Surrogate-model predictions

ML-r2SCAN run on SiC in F-43m, In migration by the vacancy mechanism, 3C, on Si's site, paired with a vacancy of Si, charge 0 finished: migration barrier = 5.95 eV
estimated HSE06 run on 2H-aluminum nitride, Mn incorporated on the Al sublattice adjacent to Y incorporated on the Al sublattice (Mn(Al)–Y(Al)) finished: complex binding energy (Mn(Al)^0 + Y(Al)^0 ⇌ (Mn(Al)-Y(Al))^0, > 0 is attractive) = 0.21 eV
ML-estimated HSE06 run on hafnium oxide in No. 29, Ag incorporated on the Hf sublattice adjacent to W incorporated on the Hf sublattice (Ag(Hf)–W(Hf)) (remark: shallow levels aren't counted) finished: E_CBM - E(+1/0) = 4.83 eV
estimated HSE06 run on IGZO in No. 10, Sb incorporated on the Zn sublattice adjacent to Ti incorporated on the Ga sublattice (Sb(Zn)–Ti(Ga)), ordered arrangement of the alloy atoms finished: complex binding energy (Sb(Zn)^+1 + Ti(Ga)^+1 ⇌ (Sb(Zn)-Ti(Ga))^+2, > 0 is attractive) = -0.2 eV
surrogate r2SCAN run on bixbyite yttrium oxide in No. 206, Ba diffusing interstitially, +2 charge state finished: migration barrier = 1.84 eV
ML-estimated r2SCAN run on β-silicon nitride in No. 176, Ta diffusing interstitially, +1 charge state finished: migration barrier = 0.96 eV
ML-estimated HSE06 run on α-alumina in No. 167, Fe incorporated on the Al sublattice adjacent to Se incorporated on the O sublattice (Fe(Al)–Se(O)) (remark: shallow levels aren't counted) finished: E(+1/0) - E_VBM = 2.21 eV
surrogate HSE06 run on wurtzite BeO in P63mc, As on O's site next to Ca on Be's site finished: complex binding energy (As(O)^-1 + Ca(Be)^-2 ⇌ (As(O)-Ca(Be))^-3, > 0 is attractive) = 0.36 eV
ML-estimated HSE06 run on zirconium silicate in No. 141, Hf incorporated on the Si sublattice adjacent to Mo incorporated on the Zr sublattice (Hf(Si)–Mo(Zr)) finished: complex binding energy (neutral defects, > 0 is attractive) = 0.26 eV
ML-estimated r2SCAN run on monoclinic zirconia in No. 14, C diffusing interstitially, neutral finished: migration barrier = 2 eV
ML-estimated HSE06 run on cubic Sc2O3 in Ia-3, Mg on Sc's site next to Y on Sc's site finished: complex binding energy (Mg(Sc)^-1 + Y(Sc)^0 ⇌ (Mg(Sc)-Y(Sc))^-1, > 0 is attractive) = 0.1 eV
estimated HSE06 run on zinc-blende SiGe in F-43m, Ba on Si's site next to a vacancy of Ge, an ordered alloy (remark: shallow levels aren't counted) finished: E(-1/-2) - E_VBM = 0.79 eV
estimated HSE06 run on wurtzite zinc oxide, C incorporated on the O sublattice adjacent to Ge incorporated on the Zn sublattice (C(O)–Ge(Zn)) finished: complex binding energy (n-type limit, EF = Ec, > 0 is attractive) = 2.11 eV
ML-predicted HSE06 run on bixbyite In2O3 in Ia-3, Ca on In's site next to Se on O's site finished: complex binding energy (Ca(In)^-1 + Se(O)^+6 ⇌ (Ca(In)-Se(O))^+5, > 0 is attractive) = 3.14 eV
ML-estimated HSE06 run on HZO in No. 7, Se incorporated on the O sublattice adjacent to W incorporated on the Zr sublattice (Se(O)–W(Zr)), ordered arrangement of the alloy atoms finished: complex binding energy (Se(O)^0 + W(Zr)^0 ⇌ (Se(O)-W(Zr))^0, > 0 is attractive) = 0.64 eV
ML-predicted HSE06 run on hafnon (hafnium silicate), Sb incorporated on the Si sublattice adjacent to a Si-site vacancy (Sb(Si)–V(Si)) finished: complex binding energy (Sb(Si)^-1 + V(Si)^-4 ⇌ (Sb(Si)-V(Si))^-5, > 0 is attractive) = -0.54 eV
ML-estimated HSE06 run on rutile tin dioxide in No. 136, Mg incorporated on the Sn sublattice adjacent to Sc incorporated on the Sn sublattice (Mg(Sn)–Sc(Sn)) finished: complex binding energy (EF = Ev + Eg/2, > 0 is attractive) = 0.14 eV
ML-estimated HSE06 run on quartz (silica) in No. 154, S incorporated on the O sublattice adjacent to Sb incorporated on the Si sublattice (S(O)–Sb(Si)) (remark: shallow levels aren't counted) finished: E(0/-1) - E_VBM = 4.7 eV
ML-r2SCAN run on diamond-cubic silicon in No. 227, Nb diffusing interstitially, +3 charge state finished: migration barrier = 1.62 eV
ML-predicted r2SCAN run on α-quartz germanium dioxide in No. 152, O-vacancy-assisted migration of O-site Br, -1 charge state finished: migration barrier = 3.65 eV
ML-estimated HSE06 run on tetragonal SrTiO3 in I4/mcm, Ga on Sr's site next to interstitial H (remark: shallow levels aren't counted) finished: E_CBM - E(+2/0) = 0.29 eV
estimated r2SCAN run on garnet YAG in No. 230, Pd diffusing interstitially, +1 charge state finished: migration barrier = 0.55 eV
ML-HSE06 run on alpha-germanium, Si substitutional adjacent to N in an interstitial position (Si(Ge)–N(i)) (remark: shallow levels aren't counted) finished: E(0/-1) - E_VBM = 0.49 eV
ML-estimated HSE06 run on ordered zinc-blende GaInAs2 in No. 115, Al diffusing interstitially, +1 charge state finished: migration barrier = 0.96 eV
ML-HSE06 run on β-gallium oxide in No. 12, C incorporated on the O sublattice adjacent to Lu incorporated on the Ga sublattice (C(O)–Lu(Ga)) finished: complex binding energy (C(O)^+2 + Lu(Ga)^0 ⇌ (C(O)-Lu(Ga))^+2, > 0 is attractive) = -0.13 eV
ML-estimated HSE06 run on wurtzite GaN in P63mc, Y on Ga's site next to interstitial F finished: complex binding energy (Y(Ga)^0 + F(i)^+1 ⇌ (Y(Ga)-F(i))^+1, > 0 is attractive) = 0.55 eV
ML-HSE06 run on C in Fd-3m, B on C's site next to a vacancy of C finished: complex binding energy (n-type limit, EF = Ec, > 0 is attractive) = 1.3 eV
ML-r2SCAN run on WSe2 in P63/mmc, Be migration by the interstitial mechanism, bulk 2H, charge +2 finished: migration barrier = 0.83 eV
surrogate HSE06 run on BN in F-43m, S on N's site next to Sc on B's site finished: complex binding energy (n-type limit, EF = Ec, > 0 is attractive) = -0.1 eV
surrogate HSE06 run on zinc-blende indium phosphide in No. 216, Pd diffusing interstitially, +2 charge state finished: migration barrier = 0.88 eV
surrogate HSE06 run on hexagonal lanthanum oxide in No. 164, Ag incorporated on the La sublattice adjacent to In incorporated on the La sublattice (Ag(La)–In(La)) finished: complex binding energy (n-type limit, EF = Ec, > 0 is attractive) = -0.11 eV
ML-predicted HSE06 run on 2H-molybdenum disulfide in No. 194, F incorporated on the S sublattice adjacent to C in an interstitial position (F(S)–C(i)) (remark: shallow levels aren't counted) finished: E(0/-1) - E_VBM = 1.12 eV